Estimates, from a fitted model

Columns: ML-estimated bandgap [eV]; ML-estimated volume per atom [Å³]
CuLu₂Se₄: 1.10 24.1
Lu₀.₄₄Ho₀.₅₆VO₄: 3.67 13.11
K₃AgSe₂: 2.27 34.9
Mn1.1Ho1.9O4: 3.65 13.68
Rb₂NaYBr₆: 5.26 35.0
ZrAg3BH6F4: 3.29 11.35
Li2Ge0.25Si0.75TeO6 (R3): 4.95 10.22
Mg2SmSbO6: 4.47 11.80
NaCs₂PS₁₀: 2.59 28.1
KTaS₃: 1.12 23.9
CaO₃H₅Cl (P4/nmm): 6.90 10.71
Cs0.25Na0.75F: 10.17 16.20
Ga₂FeSe₃.₉₄S₀.₀₆: 1.72 23.5
Ba₀.₅Eu₀.₅Cd₂As₂: 0.67 26.1
Bi₁.₄₉Sb₀.₅₁YS₄Cl: 1.40 24.2
Ce₀.₉Si₀.₁O₂ (Fm3̄m): 3.19 13.22
Cs2GaAgBr6: 2.59 33.5
CsErZnS₃: 3.33 26.5
Cd2VN3: 1.76 13.74
Rb₂SnBr₂Cl₄ (Fm3̄m): 3.54 30.6
Cs₂MgGe₃Te₈: 0.97 36.9
Ca₃.₂Ba₀.₈GeSe₆: 2.26 26.9
CaGe(NdO3)2: 4.91 12.98
KNb₃S₂O₁₂ (P3̄m1): 3.45 14.57